- Cmc21 Ge2ON2(010) on Fm-3m Li2O(111): ML-r2SCAN+rVV10 with HSE06 band edges VBO (film relative to the substrate) 0.03 eV
- amorphous Hf0.49Ta0.3Bi0.17Ba0.04O2.02: ML-r2SCAN+rVV10 (remark: a learned potential made the glass) mass density ρm 8.66 g/cm3